Within ML-r²SCAN, Sr3TaGeS3O16 in Fmm2, No. 42 is found to have a clamped-ion permittivity ε∞ computed with the r2SCAN functional of 3.01. Within ML-r²SCAN, TlIn(CO3)2 in P3 is found to have a shear modulus μ of 18.7 GPa. Within ML-r²SCAN, Tb4IrAu in F-43m, No. 216 is found to have a K0 of 74 GPa. Within ML-r²SCAN+rVV10 with HSE06 band edges, VFeSb (110) with a cubic CdSe (110) overlayer is found to have a hole barrier from CdSe into VFeSb of -1.15 eV.